Predictions of a model fitted to DFT for real and hypothetical materials.

When a-ZrO2 covered by IrZn, interfacial oxygen 7 nm⁻² is calculated with ML-r2SCAN (remark: a learned potential made the glass; this method failed a lab check), the effective work function is 5.00 eV. When AlInN2(010) [Pmc21] [wurtzite (10-10)] covered by ThN(100) [Fm-3m] is calculated with ML-r²SCAN+rVV10 with HSE06 band edges (remark: this method failed a lab check), the electron barrier is 0.55 eV. We ran ML-r²SCAN+U on ScIn2CrO6 in R3, rhombohedral and found that its mean electron effective mass is 0.40 electron masses. When a film of BiInO3(010) [Pna21] on BP(110) [F-43m] is calculated with ML-r²SCAN+rVV10 with HSE06 band edges, the valence offset (film less substrate) is -1.90 eV. We ran ML-r2SCAN on amorphous TeO2-La2O3-HfO2 (24.7 mol% HfO2 and 17.6 mol% La2O3, balance TeO2) (remark: a learned potential made the glass) and found that its static dielectric constant is 17.8. When AgBiTe2 in R-3m is calculated with ML-r²SCAN+rVV10, the shear modulus is 21.2 GPa. When O vacancy in Ba2MgSi2O7 in C2/c is calculated with ML-HSE06 (remark: further charges may be stable), the transition level above valence band (+1/0) is 2.97 eV. When CoCa3N4 in C2/m, monoclinic is calculated with ML-r²SCAN, quasi-harmonic to first order, the mean linear thermal expansion at 300 K by r2SCAN is 12.5 10⁻⁶/K. We ran ML-HSE06 on a learned potential's paths on zinc vacancy (V_Zn) diffusion in Sr4Zn9In2Ga2S14O5 in P-1, triclinic (ion charge: 2, path: the easiest) and found that its migration barrier is 1.11 eV. When P63/mmc LiNbO2(0001) on F-43m BeSe(100) is calculated with ML-r²SCAN+rVV10 with HSE06 band edges, the valence offset (film less substrate) is 1.75 eV. When TaC(100)/ML HfS2 is calculated with ML-r²SCAN+rVV10 with HSE06 band edges (remark: this method failed a lab check), the electron barrier is 0.25 eV. We ran ML-r2SCAN on Rh5ZrNi6 in Pm, monoclinic and found that its plasma frequency is 3.49 eV.